ML estimates (not calculations).

| compound | method | remark | conduction band offset ΔEc (positive if lower in Si0.15625Ge0.8125Sn0.03125) [eV] |
|---|---|---|---|
| Si0.15625Ge0.8125Sn0.03125/CdS on a (001) Ge substrate | ML-HSE06 + SOC | this method failed a lab check | -0.6 |